Estimated by a model fitted to DFT

| formula | symmetry | system | method | result |
|---|---|---|---|---|
| wurtzite AlN | P63mc | Si on Al's site next to Sn on Al's site | ML-HSE06 | binding energy (positive if they attract) (Fermi level at the conduction band's bottom) 1.04 eV |
| alpha-alumina | - | defect pair of a Li atom occupying an Al lattice site and a Zr atom occupying an Al lattice site | estimated HSE06 | binding energy (positive if they attract) (between neutral defects) 5.89 eV |
| rutile tin dioxide | - | defect pair of a Ca atom occupying a Sn lattice site and a Ga atom occupying a Sn lattice site | estimated HSE06 | binding energy (positive if they attract) (Ca_Sn(0) + Ga_Sn(+1) → Ca_Sn–Ga_Sn(+1)) 1.22 eV |
| bixbyite In2O3 | Ia-3 | Sc on In's site next to Zn on In's site | estimated HSE06 | binding energy (positive if they attract) (between neutral defects) 0.24 eV |
| GaAs (gallium arsenide) | - | defect pair of a P atom occupying a Ga lattice site and a Si atom occupying an As lattice site | estimated HSE06 | binding energy (positive if they attract) (between neutral defects) 1.62 eV |
| alpha-quartz GeO2 | P3121 | La on Ge's site next to interstitial H | ML-predicted HSE06 | binding energy (positive if they attract) (Fermi level at mid-gap) 1.64 eV |
| quartz (silica) | P3₂21, no. 154 | defect pair of H at an interstitial site and Na at an interstitial site | ML-estimated HSE06 | binding energy (positive if they attract) (H_i(-1) + Na_i(+1) → H_i–Na_i(0)) 1.76 eV |
| sinoite (disilicon dinitride oxide) | - | defect pair of a C atom occupying an O lattice site and a Re atom occupying a Si lattice site | ML-predicted HSE06 | binding energy (positive if they attract) (C_O(0) + Re_Si(+1) → C_O–Re_Si(+1)) 2.06 eV |
| ferroelectric orthorhombic hafnium oxide | - | defect pair of a Si atom occupying a Hf lattice site and N at an interstitial site | estimated HSE06 | binding energy (positive if they attract) (Si_Hf(-2) + N_i(-1) → Si_Hf–N_i(-3)) 0.57 eV |
| Si (silicon) | - | defect pair of Ga on a lattice site and N at an interstitial site | ML-predicted HSE06 | binding energy (positive if they attract) (Ga_Si(-1) + N_i(+1) → Ga_Si–N_i(0)) 0.93 eV |
| monoclinic zirconia | - | defect pair of a Mg atom occupying a Zr lattice site and a native O interstitial | ML-HSE06 | binding energy (positive if they attract) (Mg_Zr(0) + O_i(0) → Mg_Zr–O_i(0)) 1.25 eV |
| InGaZnO₄ (IGZO) | P2/m, no. 10 | defect pair of a Ga antisite on the Zn site and an I atom occupying an O lattice site, an ordered alloy | ML-HSE06 | binding energy (positive if they attract) (Ga_Zn(+1) + I_O(+1) → Ga_Zn–I_O(+2)) -0.54 eV |